Surrogate-model predictions

crystal	theory	remark	work of separation W_sep [J/m²]
Pm-3m NbIr3(100) on Pm-3m HoTl(111)	ML-predicted r2SCAN+rVV10	-	4.05
ScSb (100)/MgSb2O6 (100) stack	ML-predicted r2SCAN+rVV10	this method failed a lab check: work of separation	1.63
Pd7Se4 (110)/KCuO2 (010) stack	ML-predicted r2SCAN+rVV10	this method failed a lab check: work of separation	0.62
YNi2 (111)/Cr3C (010) stack	ML-predicted r2SCAN+rVV10	-	4.13
AgGaTe2 (101)/hexagonal MoTe2 (0001) stack	ML-predicted r2SCAN+rVV10	-	0.22
CaBr2 (110)/SnO2 (100) stack	ML-predicted r2SCAN+rVV10	-	0.77
MoSi2 (001)/TlBr (100) stack	ML-predicted r2SCAN+rVV10	this method failed a lab check: work of separation	0.46
Fm-3m NdS(100) on P4/mmm Ba2Nb5O9(001)	ML-predicted r2SCAN+rVV10	-	1.98
NbRu (101)/PtCoO2 (0001) stack	ML-predicted r2SCAN+rVV10	-	6.59
bcc W (100)/Ni3Sn4 (001) stack	ML-predicted r2SCAN+rVV10	-	3.53
Ti3B4 (001)/Pt2Si (101) stack	ML-predicted r2SCAN+rVV10	-	3.52
TiGa3 (112)/LuIr2 (100) stack	ML-predicted r2SCAN+rVV10	-	4.06
cubic GeTe (110)/tetragonal HfO2 (001) stack	ML-predicted r2SCAN+rVV10	-	0.36
P21/m Nb2Se3(10-1) on P4/mbm V3B2(201)	ML-predicted r2SCAN+rVV10	-	1.85
YSi (001)/LiBr (100) stack	ML-predicted r2SCAN+rVV10	this method failed a lab check: work of separation	0.55
Pm-3m ScPt(111) on I4/mmm Pa(110)	ML-predicted r2SCAN+rVV10	-	3.65
bcc W (110)/MgSe2 (110) stack	ML-predicted r2SCAN+rVV10	this method failed a lab check: work of separation	2.75
VIr3 (110)/SnWO4 (010) stack	ML-predicted r2SCAN+rVV10	this method failed a lab check: work of separation	1.7
Al(111) on CaO(110) (rock salt structure)	ML-predicted r2SCAN+rVV10	this method failed a lab check: a work of adhesion's change between two substrates	1.73
P63/mmc Ti3Al(0001) on P21 HfZrO4(102) [ferroelectric hafnia (210)]	ML-predicted r2SCAN+rVV10	this method failed a lab check: work of separation	2.21
Ni3Sn4 (001)/InS (100) stack	ML-predicted r2SCAN+rVV10	this method failed a lab check: work of separation	0.8
TmIn3 (110)/hexagonal Si3N4 (10-10) stack	ML-predicted r2SCAN+rVV10	this method failed a lab check: work of separation	2.37
V (100)/NaInS2 (10-11) stack	ML-predicted r2SCAN+rVV10	this method failed a lab check: work of separation	2.55
MgGeO3 (110)/AgGaS2 (101) stack	ML-predicted r2SCAN+rVV10	-	0.71
YCuS2 (100)/KMgF3 (100) stack	ML-predicted r2SCAN+rVV10	-	0.51
fcc Co (111)/AlInP2 (001) [zincblende (100)] stack	ML-predicted r2SCAN+rVV10	this method failed a lab check: work of separation	1.81
Al-ended AlB2 (0001) with a Ti (0001) overlayer	ML-predicted r2SCAN+rVV10	this method has passed no lab check, and failed one on pairs that react	4.19
Gd3BiO3 (100)/PdS2 (001) stack	ML-predicted r2SCAN+rVV10	-	1.15
NbGe2 (0001)/Nb2GaC (0001) stack	ML-predicted r2SCAN+rVV10	-	4.63
YRh2 (100)/Mg (10-10) stack	ML-predicted r2SCAN+rVV10	-	2.76
R-3m SrCN2(11-20) on Fd-3m Si(100)	ML-predicted r2SCAN+rVV10	-	1.15
Fm-3m Pt(111) on I-43d Y2C3(110)	ML-predicted r2SCAN+rVV10	-	3.6